Output of a DFT surrogate for real and hypothetical materials (not first-principles results):

According to ML-r2SCAN+rVV10, the (013) surface of CuAsTeSe (space group #62) has a valence band maximum below the vacuum level of 4.75 eV.